Estimates for ideal, clean interfaces

Cu₃Au(111)–Sn-ended Zr₂SnC(0001) (211 MAX type) interface / estimated r2SCAN+rVV10 (remark: this method has passed no lab check, and failed one on pairs that react) / work of separation: 2.32 J/m²
CuSe₂(101)/Nb₅N₆(0001) interface / estimated r2SCAN+rVV10 / work of separation: 2.46 J/m²
NbB₂(112̄0)/Ti₂GaC(0001) interface / estimated r2SCAN+rVV10 / work of separation: 4.58 J/m²
IrO₂(100)/YScO₃(100) interface / estimated r2SCAN+rVV10 (remark: this method failed a lab check: work of separation) / work of separation: 2.95 J/m²
YPd₃(111)/NdGa₂(0001) interface / estimated r2SCAN+rVV10 / work of separation: 2.88 J/m²
α-W(111)/YPt₂(100) interface / estimated r2SCAN+rVV10 / work of separation: 4.05 J/m²
Na₃OCl(110)/BaS(100) interface / estimated r2SCAN+rVV10 / work of separation: 0.44 J/m²
TiN(100)/BaCl₂(100) interface / estimated r2SCAN+rVV10 (remark: this method failed a lab check: work of separation) / work of separation: 0.38 J/m²